Machine-learning estimates, not calculations

full-Heusler Co₂FeAl(111) deposited on fcc Cu(100) was studied in ML-r2SCAN+rVV10, where its work of separation equals 3.49 J/m².
Within ML-r2SCAN+rVV10, Td-TaIrTe₄(001) deposited on cubic ZnSe(110) (remark: this method failed a lab check: work of separation) is found to have a work of separation of 0.24 J/m².
Within ML-r2SCAN+rVV10, cubic PtSn₂(111) deposited on trigonal Ni₂In₃(0001) is found to have a work of separation of 2.19 J/m².
Within ML-r2SCAN+rVV10, Pm-3m SrHg(110) on Pn-3m SiC2N4(110) (remark: this method failed a lab check: work of separation) is found to have a work of separation of 1.18 J/m².